# Output of a DFT surrogate for possibly hypothetical materials

ML-r²SCAN run on Ca3Rh2Ga3 (Pnma) finished: light transmittance τv of a 10 nm layer = 31.1 %
ML-r²SCAN run on TiK2 (C2/m) finished: light transmittance τv of a 10 nm layer = 53.4 %
ML-r²SCAN run on LaNbAl2 (Pnma) finished: light transmittance τv of a 10 nm layer = 21.7 %
ML-r²SCAN run on GaMg2Zn (P63/mmc) finished: light transmittance τv of a 10 nm layer = 8.58 %
ML-r²SCAN run on Sr5Mg28Sc8Zn35Ag4 (P4/mmm) finished: light transmittance τv of a 10 nm layer = 23.1 %
ML-r²SCAN run on MnNiRuGe (Imm2) finished: light transmittance τv of a 10 nm layer = 20.7 %
ML-r²SCAN run on Pd8Sn2Se (C2/m) finished: light transmittance τv of a 10 nm layer = 27.5 %
ML-r²SCAN run on LaMgPt2Al2 (P-3m1) finished: light transmittance τv of a 10 nm layer = 36.3 %
ML-r2SCAN+rVV10 run on GaSn7Pb3Se9 (Fmm2) finished: light transmittance τv of a 10 nm layer = 15.4 %
ML-r²SCAN run on Pa3Mg7Ni4 (C2/m) finished: light transmittance τv of a 10 nm layer = 22.2 %
ML-r²SCAN run on CrHfIr6 (P4/mmm) finished: light transmittance τv of a 10 nm layer = 12.8 %
ML-r²SCAN run on Au4VP10 (R3m) finished: light transmittance τv of a 10 nm layer = 27.8 %